Er₂Si in I4/mcm, (2 1 0) surface plane | ML-r2SCAN meta-GGA | E_vac − EF 3.36 eV
Sc₁₂AlFe₄CuAs₂S₁₈ in P-4, (1 1 0) surface plane | ML-r2SCAN meta-GGA | E_vac − EF 4.05 eV
CoNiGe₂ in Pmn2₁, (0 1 0) surface plane | ML-r2SCAN meta-GGA | E_vac − EF 4.63 eV
Ta₄Cr₅ in P4/mmm, (1 0 1) surface plane | ML-r2SCAN meta-GGA | E_vac − EF 4.02 eV